Learned estimates of DFT results (not simulated directly):

Tb₃MoB₇ in Cmcm
functional: ML-r2SCAN meta-GGA
plasma frequency: 1.45 eV

Ag₅TiPt₆ in Immm
functional: ML-r2SCAN meta-GGA
plasma frequency: 4.80 eV

Y₂Fe₂Cu₅MoAs₄ in P4mm
functional: ML-r2SCAN meta-GGA
plasma frequency: 2.09 eV

Mg₂Ga₄Si₆Ni₃ in R3m
functional: ML-r2SCAN meta-GGA
plasma frequency: 4.61 eV